Bi5La8Te2Se7S6 (space group #115) was studied in ML-r²SCAN+rVV10, where its optical reflectivity R at 550 nm equals 28 %. Sc4Zn2SnGePd8 (space group P2) was studied in ML-DFT-r2SCAN, where its optical reflectivity R at 550 nm equals 42 %. Within ML-DFT-r2SCAN, RhNiFeHf (space group #47) is found to have an optical reflectivity R at 550 nm of 59 %. NiNb4Si (space group #97) was studied in ML-DFT-r2SCAN, where its optical reflectivity R at 550 nm equals 55 %.